Values estimated by a neural network for real and hypothetical materials (not simulated directly).

Calculations on Cr$_{3}$GaB (space group Pm$\bar{3}$m, cubic) with ML-r2SCAN yield a plasma frequency ω$_{p}$ of 2.29 eV.
With ML-r2SCAN, we obtain for YLi5Zn6 (space group Immm) a plasma frequency ω$_{p}$ of 5.45 eV.
Calculations on La$_{8}$Co$_{3}$Zn$_{2}$ (space group P2/m, monoclinic) with ML-r2SCAN yield a plasma frequency ω$_{p}$ of 1.99 eV.
Calculations on Hf$_{3}$CoN (space group Cmcm, orthorhombic) with ML-r2SCAN yield a Drude plasma frequency calculated with r2SCAN of 2.57 eV.